Task: estimate the ML-HSE06+SOC result for the InGaSb (In content 25%)/AlSb heterojunction on a (001) InAs0.8125Sb0.1875 substrate (remark: this method failed a lab check).
Answer: hole barrier from the first layer into the second 0.51 eV

Q: What does ML-HSE06+SOC give for the AlP/In0.1875Al0.8125As0.125P0.875 heterojunction on a (001) GaAs substrate (remark: this method failed a lab check)?
A: The hole barrier from the first layer into the second is -0.11 eV.